WNi5Ga4 (P4/mmm) | ML-r2SCAN | elastic constant C$_{11}$: 252 GPa
orthorhombic Mn$_{6}$ZnAg$_{5}$ (Cmmm) | ML-r2SCAN | elastic constant C$_{11}$: 148 GPa
hexagonal LiAg$_{6}$Sb$_{6}$Pd$_{20}$ (P6$_{3}$/m) | ML-r2SCAN | elastic constant C$_{11}$: 197 GPa
monoclinic C$_{24}$H$_{30}$ZnN$_{4}$O$_{10}$S$_{2}$ (C2) | ML-r2SCAN+rVV10 | elastic constant C$_{11}$: 27 GPa
LiBa2Cu3S5 (C2/m) | ML-r2SCAN | elastic constant C$_{11}$: 92 GPa
monoclinic MgDyVSe$_{4}$ (Cm) | ML-r2SCAN | elastic constant C$_{11}$: 94 GPa
Y3PdGa5O14 (C2) | ML-r2SCAN | elastic constant C$_{11}$: 221 GPa
tetragonal Ca$_{2}$BaGe$_{2}$O$_{7}$ (P-42$_{1}$m) | ML-r2SCAN | elastic constant C$_{11}$: 125 GPa
tetragonal Nb$_{5}$Rh$_{4}$Ir (P4/mmm) | ML-r2SCAN | elastic constant C$_{11}$: 408 GPa
La6CoSi2 (P-62m) | ML-r2SCAN | elastic constant C$_{11}$: 71 GPa
rhombohedral Mg$_{6}$Al$_{7}$ (R-3m) | ML-r2SCAN | elastic constant C$_{11}$: 94 GPa
orthorhombic Ca$_{3}$Ni$_{3}$Ga$_{8}$ (Immm) | ML-r2SCAN | elastic constant C$_{11}$: 143 GPa
Li4HfNb3BiS14 (P3m1) | ML-r2SCAN | elastic constant C$_{11}$: 97 GPa
Li8PtSe6 (R-3) | ML-r2SCAN | elastic constant C$_{11}$: 72 GPa
Ca3Au4Si4 (Immm) | ML-r2SCAN | elastic constant C$_{11}$: 135 GPa
cubic Co$_{2}$TaGe (Fm-3m) | ML-r2SCAN | elastic constant C$_{11}$: 283 GPa